{"formula": "Pb₃CdO₄", "sg": "#215", "xc": "ML-HSEsol", "estimated energy gap [eV]": 2.3}
{"formula": "FeTaW₆Se₁₆", "sg": "#38", "xc": "ML-HSE06 hybrid DFT", "estimated energy gap [eV]": 0.0}